Within ML-DFT-r2SCAN, Ga₂Fe₃Co₄N₉ (gallium iron cobalt nitride) (space group P1) is found to have a compression modulus of 165 GPa.
Al₃₁FeO₄₈ (aluminum iron oxide) (space group R3) was studied in ML-DFT-r2SCAN, where its compression modulus equals 252 GPa.
Within ML-r²SCAN+rVV10, K₅Pr₂ScSb₂S₁₀ (space group P2₁) is found to have a compression modulus of 34.9 GPa.
intermetallic Ti₃Ru₄Ag (space group R-3m) was studied in ML-DFT-r2SCAN, where its compression modulus equals 213 GPa.
Hf₉Zr₃Si₄O₃₂ (space group C2/c) was studied in ML-r²SCAN+U, where its compression modulus equals 209 GPa.
Within ML-DFT-r2SCAN, K₄Ag₂TlAlAs₄ (space group P-1) is found to have a compression modulus of 26.5 GPa.
intermetallic Ta₄WFe (space group P-3m1) was studied in ML-DFT-r2SCAN, where its compression modulus equals 215 GPa.
vanadium(III) sulfide (space group P2₁/m) was studied in ML-DFT-r2SCAN, where its compression modulus equals 69 GPa.
Cu₅Al₆O₁₄ (copper aluminum oxide) (space group R3) was studied in ML-DFT-r2SCAN, where its compression modulus equals 203 GPa.
Within ML-DFT-r2SCAN, Sr₂In₂O₅ (strontium indium oxide) (space group P2₁/c) is found to have a compression modulus of 104 GPa.
Within ML-DFT-r2SCAN, Li₂Si₂TcPt₃ (space group P2₁2₁2₁) is found to have a compression modulus of 164 GPa.
Within ML-DFT-r2SCAN, Cs₆Li₂Tl₆Cd₂Sn₇ (space group Cmcm) is found to have a compression modulus of 16.8 GPa.
Within ML-DFT-r2SCAN, Ti3Ta3N (space group Fd-3m) is found to have a compression modulus of 179 GPa.
Within ML-r²SCAN+rVV10, Ba12SrCaNiRh4 (space group C2/m) is found to have a compression modulus of 12.9 GPa.
Within ML-DFT-r2SCAN, intermetallic YZnCuIr (space group Pnma) is found to have a compression modulus of 120 GPa.
Within ML-r²SCAN+U, Mn₃As₄Pd₂F₃₆ (space group C2/c) is found to have a compression modulus of 22.7 GPa.
PrGd₇Ga₈O₂₄ (praseodymium gadolinium gallium oxide) (space group Cm) was studied in ML-DFT-r2SCAN, where its compression modulus equals 193 GPa.
Within ML-r²SCAN+U+rVV10, CsRb₂MnBr₅ (cesium rubidium manganese bromide) (space group I4/mcm) is found to have a compression modulus of 16.6 GPa.
intermetallic IrCuZn₂ (space group I4/mmm) was studied in ML-DFT-r2SCAN, where its compression modulus equals 184 GPa.
intermetallic Mg₁₂Fe₆Zn (space group Im-3) was studied in ML-DFT-r2SCAN, where its compression modulus equals 54 GPa.
Within ML-r²SCAN+rVV10, S₄Sb₃ (space group R-3m) is found to have a compression modulus of 36.5 GPa.
CuSbN₂F₆ (space group Pnma) was studied in ML-r²SCAN+rVV10, where its compression modulus equals 18.6 GPa.
Within ML-DFT-r2SCAN, intermetallic Sr₆Co₃NiRu₅ (space group P-6) is found to have a compression modulus of 54 GPa.
Within ML-DFT-r2SCAN, LaNi₄As₂ (lanthanum nickel arsenide) (space group P4₂/mnm) is found to have a compression modulus of 144 GPa.
intermetallic TaNb₃Ni₂ (space group Fmm2) was studied in ML-DFT-r2SCAN, where its compression modulus equals 213 GPa.
Within ML-r²SCAN+rVV10, Rb₂LiNbTe₄ (rubidium lithium niobium telluride) (space group Fddd) is found to have a compression modulus of 14.2 GPa.
intermetallic Co₃Ir₈Ru₃ (space group R-3) was studied in ML-DFT-r2SCAN, where its compression modulus equals 319 GPa.
LuMoC₂ (lutetium molybdenum carbide) (space group Pnma) was studied in ML-DFT-r2SCAN, where its compression modulus equals 219 GPa.
Within ML-DFT-r2SCAN, intermetallic La₂Ni₄In₃ (space group C2/m) is found to have a compression modulus of 84 GPa.
Mg₆ZnGa₆Fe₆N₂ (space group F-43m) was studied in ML-DFT-r2SCAN, where its compression modulus equals 94 GPa.
LiNi₂Mg₉Te₂ (lithium nickel magnesium telluride) (space group P4/mmm) was studied in ML-DFT-r2SCAN, where its compression modulus equals 41.5 GPa.
intermetallic Ta₅Ni (space group C2/m) was studied in ML-DFT-r2SCAN, where its compression modulus equals 209 GPa.